Surrogate-model predictions

Calculations on a film of Fm-3m Pt(100) on I41md NbP(101) with ML-r2SCAN+rVV10 yield a work of separation of 4.74 J m⁻². Calculations on a film of Fm-3m Co2MnGa(100) on Pm-3m RbAu(100) with ML-r2SCAN+rVV10 (remark: this method failed a lab check: work of separation) yield a work of separation of 1.69 J m⁻². Calculations on a film of Pnma CaTiO3(010) on R-3 BaSnF6(10-10) with ML-r2SCAN+rVV10 yield a work of separation of 0.99 J m⁻². Calculations on a film of I41/amd TiO2(112) on P2/c Lu2WO6(100) with ML-r2SCAN+rVV10 yield a work of separation of 1.64 J m⁻².